Estimated by a model fitted to DFT

| Compound | Method | Remark | Ideal work of separation [J/m²] |
|---|---|---|---|
| W₅Si₃ (110)/NiAl (110) | estimated r²SCAN+rVV10 | - | 3.69 |
| Cu₂CdSnS₄ (001)/InGaO₃ (0001) | estimated r²SCAN+rVV10 | - | 0.39 |
| HoTl (111)/GdAlO₃ (110) | estimated r²SCAN+rVV10 | this method failed a lab check: work of separation | 2.06 |
| ScSb (100)/NdCd (110) | estimated r²SCAN+rVV10 | - | 1.39 |
| YB₂ (112̄0)/CuScO₂ (101̄0) | estimated r²SCAN+rVV10 | this method failed a lab check: work of separation | 1.32 |
| Fm-3m Co(110) on F-43m CdTe(110) | estimated r²SCAN+rVV10 | this method failed a lab check: work of separation | 1.48 |
| LaRu₂ (110)/Cu₂SnS₃ (010) | estimated r²SCAN+rVV10 | this method failed a lab check: work of separation | 2.61 |
| Cs₂P₃ (111)/AlSb (110) | estimated r²SCAN+rVV10 | - | 0.32 |
| BaPbO₃ (121)/Cu₂O (110) | estimated r²SCAN+rVV10 | - | 1.57 |
| ZnO₂H₂ (001)/BeS (111)B | estimated r²SCAN+rVV10 | - | 1.26 |
| FeNi₃ (110)/GaAsO₄ (011̄2) | estimated r²SCAN+rVV10 | this method failed a lab check: work of separation | 1.85 |
| PdSb₂ (100)/V₂B₃ (010) | estimated r²SCAN+rVV10 | - | 2.73 |
| SiC (112̄0) (4H type)–Ag (111) interface | estimated r²SCAN+rVV10 | this method failed its lab check | 1.9 |
| YB₁₂ (111)/NbAu₂ (101̄0) | estimated r²SCAN+rVV10 | - | 6 |
| Cu₂CdGeSe₄ (001)/MgS (100) | estimated r²SCAN+rVV10 | - | 0.37 |
| CoAl (100)/Ru₂B₃ (101̄2) | estimated r²SCAN+rVV10 | - | 5.53 |